amorphous Ta-Zr-O (cation ratio Ta:Zr = 68:32); ML-r2SCAN+rVV10 (remark: a learned potential made the glass); per-atom formation energy: -3.21 eV/atom
Ga2Rh (space group I41/amd); ML-r2SCAN (remark: without LO-TO splitting); highest optical phonon frequency at Γ: 257 1/cm
P2Si3Zn(112) surface (space group I-4m2); an ML model of the study of adsorption in HSE06 (starting from r2SCAN's structures); hybrid-DFT (HSE06) adsorption energy for *H: -0.65 eV
ordered Mg0.2Zn0.8Ni (space group P4/mmm); ML-r2SCAN; room-temperature resistivity: 5.4 uOhm cm